rhombohedral HgSTeZn [#160], neutral Vac_S center, S-rich | ML-r2SCAN+rVV10 | E_f: 1.90 eV
orthorhombic Au₂PtY [#59] | ML-DFT (r2SCAN) | enthalpy of formation: -0.85 eV per atom
Nb₃Ir in contact with a-Al₂O₃, with 4.5 interfacial O atoms per nm² | ML-DFT (r2SCAN) (remark: a learned potential made the glass) | ideal work of separation with unrelaxed surfaces: 2.72 J/m^2
Ti₃AlC₂ in contact with 3C-SiC (100) | ML-DFT (r2SCAN) | interfacial energy: -0.11 J/m^2